amorphous Si–Mg–O–N (25.6 at.% Si, 12.6 at.% Mg, 57.4 at.% O and 4.3 at.% N) | ML-r2SCAN meta-GGA (remark: a learned potential made the glass) | ΔE$_{form}$: -2.76 eV per atom
amorphous Y$_{17.4}$Sr$_{13}$Si$_{10.1}$O$_{59.4}$ | ML-r2SCAN meta-GGA (remark: a learned potential made the glass) | ΔE$_{form}$: -3.42 eV per atom
amorphous SiAsTeS (atomic ratio Si:As:Te:S = 11:12:14:63) | ML-r2SCAN+D3 (remark: a learned potential made the glass) | ΔE$_{form}$: -0.22 eV per atom
amorphous Sr$_{21.2}$Ga$_{18.1}$Sc$_{4.9}$O$_{55.8}$ | ML-r2SCAN meta-GGA (remark: a learned potential made the glass) | ΔE$_{form}$: -2.79 eV per atom
amorphous Si–La–Y–O–N (18.8 at.% Si, 13.1 at.% La, 5.6 at.% Y, 56.2 at.% O and 6.2 at.% N) | ML-r2SCAN meta-GGA (remark: a learned potential made the glass) | ΔE$_{form}$: -3.18 eV per atom
amorphous S14Sb8Se78 | ML-r2SCAN+D3 (remark: a learned potential made the glass) | ΔE$_{form}$: 0.05 eV per atom
amorphous Si98Sr2 oxynitride with 31% N | ML-r2SCAN meta-GGA (remark: a learned potential made the glass) | ΔE$_{form}$: -2.24 eV per atom
amorphous Ta–Si–Y–O–N (15.3 at.% Ta, 13.1 at.% Si, 8 at.% Y, 38.2 at.% O and 25.5 at.% N) | ML-r2SCAN meta-GGA (remark: a learned potential made the glass) | ΔE$_{form}$: -2.30 eV per atom
amorphous La$_{21}$Si$_{15.8}$O$_{63.2}$ | ML-r2SCAN meta-GGA (remark: a learned potential made the glass) | ΔE$_{form}$: -3.43 eV per atom
amorphous Sc$_{10.3}$Si$_{10}$Ta$_9$Y$_{5.2}$O$_{65.6}$ | ML-r2SCAN meta-GGA (remark: a learned potential made the glass) | ΔE$_{form}$: -3.26 eV per atom
amorphous GeTeSe (atomic ratio Ge:Te:Se = 27:63:10) | ML-r2SCAN+D3 (remark: a learned potential made the glass) | ΔE$_{form}$: 0.03 eV per atom
amorphous Al–Si–Sr–O–N (23.7 at.% Al, 13.5 at.% Si, 3.7 at.% Sr, 44.9 at.% O and 14.2 at.% N) | ML-r2SCAN meta-GGA (remark: a learned potential made the glass) | ΔE$_{form}$: -2.58 eV per atom
amorphous GaSiAs (atomic ratio Ga:Si:As = 6:4:90) | ML-r2SCAN+D3 (remark: a learned potential made the glass) | ΔE$_{form}$: -0.07 eV per atom
amorphous Ge$_{24.3}$Sc$_{10.9}$O$_{64.9}$ | ML-r2SCAN meta-GGA (remark: a learned potential made the glass) | ΔE$_{form}$: -2.50 eV per atom
amorphous Ge36Te52Se12 | ML-r2SCAN+D3 (remark: a learned potential made the glass) | ΔE$_{form}$: 0.02 eV per atom
amorphous Si–Y–Al–O–N (24.9 at.% Si, 9.4 at.% Y, 3.4 at.% Al, 48.6 at.% O and 13.7 at.% N) | ML-r2SCAN meta-GGA (remark: a learned potential made the glass) | ΔE$_{form}$: -2.69 eV per atom
amorphous GeAsSbTeSe (atomic ratio Ge:As:Sb:Te:Se = 6:36:7:12:39) | ML-r2SCAN+D3 (remark: a learned potential made the glass) | ΔE$_{form}$: -0.01 eV per atom
amorphous Sc39Si33Ti28 oxide | ML-r2SCAN meta-GGA (remark: a learned potential made the glass) | ΔE$_{form}$: -3.20 eV per atom
amorphous As92Al6Ti2 oxide | ML-r2SCAN meta-GGA (remark: a learned potential made the glass) | ΔE$_{form}$: -1.88 eV per atom
amorphous Ge31Si20S40Se9 | ML-r2SCAN+D3 (remark: a learned potential made the glass) | ΔE$_{form}$: -0.28 eV per atom
amorphous Sb49Y26Ta25 oxide | ML-r2SCAN meta-GGA (remark: a learned potential made the glass) | ΔE$_{form}$: -2.52 eV per atom
amorphous GeAsSbTeSe (atomic ratio Ge:As:Sb:Te:Se = 8:27:15:39:11) | ML-r2SCAN+D3 (remark: a learned potential made the glass) | ΔE$_{form}$: 0.04 eV per atom
amorphous AsSeS (atomic ratio As:Se:S = 29:8:63) | ML-r2SCAN+D3 (remark: a learned potential made the glass) | ΔE$_{form}$: -0.01 eV per atom
amorphous GeAsTeSe (atomic ratio Ge:As:Te:Se = 8:43:16:33) | ML-r2SCAN+D3 (remark: a learned potential made the glass) | ΔE$_{form}$: 0.02 eV per atom